Task: estimate the ML-DD-r²SCANH with spin-orbit coupling result for Bi2 O1 S2 (space group #14).
Answer: Eg^dir − Eg (DD-r2SCANH) 0.11 eV

Task: estimate the ML-DD-r²SCANH result for CaHF (calcium hydride fluoride) (space group #2).
Answer: Eg^dir − Eg (DD-r2SCANH) 0.31 eV

Task: estimate the ML-DD-r²SCANH with spin-orbit coupling result for Sc2WO6 (space group P42/mnm).
Answer: Eg^dir − Eg (DD-r2SCANH) 0.00 eV

Task: estimate the ML-DD-r²SCANH with spin-orbit coupling result for Cu1 Ga2 Li1 Te4 (space group #121).
Answer: Eg^dir − Eg (DD-r2SCANH) 0.01 eV

Q: What does ML-DD-r²SCANH with spin-orbit coupling give for Ti3N4 (space group P63/m)?
A: The Eg^dir − Eg (DD-r2SCANH) is 0.04 eV.

Task: estimate the ML-DD-r²SCANH with spin-orbit coupling result for Li2MgPbO4 (space group Pc).
Answer: Eg^dir − Eg (DD-r2SCANH) 0.01 eV

Q: What does ML-DD-r²SCANH with spin-orbit coupling give for Ru4 S7 Se1 (space group #148)?
A: The Eg^dir − Eg (DD-r2SCANH) is 0.18 eV.

Task: estimate the ML-DD-r²SCANH with spin-orbit coupling result for Lu2MoO6 (space group P2/c).
Answer: Eg^dir − Eg (DD-r2SCANH) 0.03 eV